Approximate values from a learned model for known or invented materials

| Formula | Symmetry | Case | Functional | Remark | Result |
|---|---|---|---|---|---|
| FeGeP2O8 | #11 | - | ML-r2SCAN+U | - | hole effective mass 30.1 m_0 |
| Pb-terminated PbTiO3(100)–TiN(001) interface | - | - | ML-r2SCAN+rVV10 with HSE06 band edges | - | electron barrier height 0.48 eV |
| HfOSe | #198 | Dy_Hf center, at the chemical potential limit most favorable to the defect | ML-r2SCAN with HSE06 band edges | further charges may be stable | formation energy (EF = Eg/2) 0.15 eV |
| zinc selenide | #186 | Li_Zn center | ML-r2SCAN with HSE06 band edges | further charges may be stable | (0/-) CTL above the VBM 0.13 eV |
| R-3m CdCN2(01-12) on F-43m GaP(111)A, fit 3 | - | - | ML-r2SCAN+rVV10 with HSE06 band edges | - | ΔEv (CdCN2 relative to GaP) -1.09 eV |
| Al3Ti3Si8 | #11 | - | ML-r2SCAN | - | electron-phonon resistivity at 300 K 38.0 micro-ohm cm |
| AlInO3 | #194 | vacancy-mediated In self-diffusion, ion charge: 3, path: the easiest | ML-r2SCAN on a learned potential's paths | - | activation energy for migration 2.49 eV |
| trigonal Ge2Sb2Te5(0001) grown on rhombohedral ZnPtF6(01-12) | - | - | ML-r2SCAN+rVV10 | this method failed a lab check | work of separation W_sep 0.30 J m-2 |
| Ca2InAlO5 | Imma | - | ML-r2SCAN | - | hole effective mass 1.00 m_0 |
| MgZn2HgS4 | I-42m | - | ML-r2SCANh | - | heat of formation -0.98 eV atom⁻¹ |
| non-crystalline ZrSiON (20.7 at.% Zr, 17 at.% Si, 36.1 at.% O and 26.2 at.% N) | - | - | ML-r2SCAN with HSE06's shift | a learned potential made the glass; this method failed a lab check | predicted E_Tauc 3.58 eV |
| IrNdGe | #62 | - | ML-r2SCAN | - | heat of formation -0.91 eV atom⁻¹ |
| Al10Si4SbTe8As | #12 | Vac_Sb center, at the chemical potential limit most favorable to the defect | ML-r2SCAN+rVV10 with HSE06 band edges | further charges may be stable | formation energy (EF = Eg/2) 2.57 eV |
| baddeleyite-structured HfO2(−111)–Co(0001) interface | - | - | ML-r2SCAN+rVV10 | this method failed a lab check | work of separation W_sep 1.39 J m-2 |
| W3TmLiO8 | #156 | - | ML-r2SCAN+U | without LO-TO splitting | top zone-centre optical mode 833 cm^-1 |
| Y7Ga2Te2 | Imm2 | neutral Ga vacancy, Ga-rich | ML-r2SCAN | - | E_form 2.56 eV |
| technetium in copper at 650 K | - | - | ML-r2SCAN | - | free energy of grain boundary segregation -0.30 eV |
| I4/mmm CaO2(001) on P63/mmc Cr2AlC(10-10) | - | - | ML-r2SCAN+rVV10 | this method failed a lab check | work of separation W_sep 3.44 J m-2 |
| non-crystalline aluminum silicon yttrium oxide (Si/(Al+Si+Y) = 0.23, Y/(Al+Si+Y) = 0.11) | - | - | ML-r2SCAN | a learned potential made the glass | per-atom formation energy -3.15 eV atom⁻¹ |
| non-crystalline indium bismuth oxide (In0.52Bi0.48O1.5) | - | - | ML-r2SCAN+rVV10 | a learned potential made the glass | Young's modulus E 62 GPa |
| Sb | R-3m | dilute Ni solute | ML-r2SCAN+rVV10 | - | impurity solution energy relative to its pure element 0.98 eV |
| (B,Bi)Ox-inserted amorphous SiO2/HfO2 (inserted cations: 50% B, 50% Bi) | - | - | ML-r2SCAN | a learned potential made the glass; this method failed a lab check; the HfO2 is largely crystalline | Vth shift -0.603 V |
| zinc silicate phase II | - | Li_Zn center, at the chemical potential limit most favorable to the defect | ML-r2SCAN with HSE06 band edges | further charges may be stable | formation energy (EF = Eg/2) 0.87 eV |
| Ti4AlO5 | #71 | (010)-oriented surface | ML-r2SCAN | - | WF 2.40 eV |
| hexagonal Re(0001) on SiC(110) [F-43m] | - | - | ML-r2SCAN+rVV10 with HSE06 band edges | this method failed a lab check | electron barrier height 0.52 eV |
| zinc blende-structured SiC(110)–Ir(001) interface | - | - | ML-r2SCAN+rVV10 with HSE06 band edges | - | electron barrier height 0.91 eV |
| ZnCdMgO3 | #2 | - | ML-GW (G0W0@r2SCAN) | - | predicted E_gap 3.07 eV |
| CuCr2Mn15O35 | #12 | - | ML-r2SCAN+U | - | incompressibility 95 GPa |
| PbF2(110)–Sr(001) interface | - | - | ML-r2SCAN+rVV10 with HSE06 band edges | - | electron barrier height 1.38 eV |
| Pt2Th2Sb | #127 | neutral Vac_Th center, Th-rich limit | ML-r2SCAN | - | E_form 3.57 eV |
| GaCdAg2Se4 | #31 | - | ML-r2SCAN+rVV10 | - | shear modulus of elasticity 10.3 GPa |
| Ni(100)/phosphorene monolayer contact | - | - | ML-r2SCAN+rVV10 | - | unrelaxed interfacial cleavage energy 4.22 J m-2 |